A fitted model's guesses for real and hypothetical materials (not first-principles results)

| Compound | Symmetry | System | Theory | Remark | Result |
|---|---|---|---|---|---|
| YCo4Al8 | I4/mmm | (111) surface | ML-DFT (r2SCAN) | - | work function φ 4.08 eV |
| HfMg/a-ZrO₂ gate stack | - | - | ML-DFT (r2SCAN) | a learned potential made the glass | unrelaxed work of adhesion 2.66 J m⁻² |
| 2L-MnBi₂Te₄ | - | - | ML-r²SCAN+rVV10 | this method failed a lab check | work of adhesion (W_ad) 0.301 J m⁻² |
| C₁₀H₁₀N₂O₄ | #15 | - | ML-r²SCAN and r²SCAN+rVV10 | - | ε_∞ 2.93 |
| Zr₈IrNi₆Au₂Pb₈ | #111 | (1 0 0) facet | ML-DFT-PBEsol | - | surface formation energy 1.54 J m⁻² |
| Ag₂CdNb₄O₈ | #166 | - | ML-hybrid DFT (HSE06) | - | estimated bandgap energy 0.29 eV |
| Ba2FeInO5 | Imma | O vacancy | ML-hybrid DFT (HSE06) | further charges may be stable | trap level E_t − E_v (0/+) 1.99 eV |
| LuYB2O6 | C2/m | - | ML-r²SCAN0 | without LO-TO splitting | highest phonon wavenumber at q = 0 (without LO–TO splitting) 1320 cm-1 |
| MgO/Al₂O₃-doped SiO₂ glass (4.1 mol% MgO and 3.1 mol% Al₂O₃) | - | - | ML-DFT (r2SCAN) | a learned potential made the glass | energy of formation (E_form) -2.92 eV atom⁻¹ |
| VMnIrGa | #216 | (3 1 1) facet | ML-DFT (r2SCAN) | - | surface formation energy 2.19 J m⁻² |
| ruthenium metal | #229 | dilute Pd impurity | ML-DFT (r2SCAN) | - | heat of solution with respect to the pure elemental solute 0.62 eV |
| a-Si₀.₆Ca₀.₄O₁.₆/Si gate stack | - | - | ML-r²SCAN with hybrid band edges | a learned potential made the glass; this method failed a lab check | conduction-edge offset (barrier for electrons) 2.28 eV |
| AlN(0001)–Ag₃Sb interface | - | - | ML-DFT (r2SCAN) | - | interface energy E_int 1.89 J m⁻² |
| a-Sc₀.₇Sm₀.₃O₀.₉₁N₀.₃₉/GaN gate stack | - | - | ML-r²SCAN with hybrid band edges | a learned potential made the glass; this method failed a lab check; 4f levels left out | conduction-edge offset (barrier for electrons) 1.02 eV |
| CaLaNiO4 | I4mm | - | ML-r²SCAN+U+rVV10 | - | estimated bandgap energy 0.00 eV |
| SiCBr₃F₃ | #12 | (1 1 1̄) facet | ML-DFT (r2SCAN) | - | surface formation energy 0.03 J m⁻² |
| Te₄₂Si₃₁Sb₂₇ glass | - | - | ML-r²SCAN+D3 | a learned potential made the glass | energy of formation (E_form) 0.06 eV atom⁻¹ |
| Fr₂TlLaF₆ | #225 | - | ML-hybrid DFT (HSE06) | - | estimated bandgap energy 5.82 eV |
| Co₂AlP | #225 | - | ML-DFT (r2SCAN) | - | bulk modulus B 208 GPa |
| NaPd₆As₄ | #187 | (0001) facet | ML-DFT (r2SCAN) | - | surface formation energy 0.77 J m⁻² |
| FeNbSe₄ | #7 | - | ML-DFT (r2SCAN) | - | ΔH_f -0.64 eV atom⁻¹ |
| LuW₂Mo | #129 | - | ML-DFT (r2SCAN) | - | estimated bandgap energy 0.00 eV |
| Nb₂Re₃Mo₁₆W₃ | #65 | - | ML-DFT (r2SCAN) | - | elastic shear modulus 134 GPa |
| PdSi(011)/Pb(111) interface | - | - | ML-r²SCAN+rVV10 | this method failed a lab check | separation work 1.37 J m⁻² |